Calculated results with some random noise added

crystal, space group, system, theory, remark, result
HfO2, Pca21, vacancy of Hf next to a vacancy of O, approximate hybrid DFT (HSE06), v_Hf(-4) may not be converged; v_Hf can rearrange into a lower defect, "pairing energy (V_{Hf}′′′′ + V_{O}^{••} -> (V_{Hf}–V_{O})′′, energy cost of separating the pair) 2.86 eV"
GaN (gallium nitride), -, "P_{i} migration, triply positive", approximate DFT (r2SCAN), -, barrier to migration along the (0 0 1) plane 1.14 eV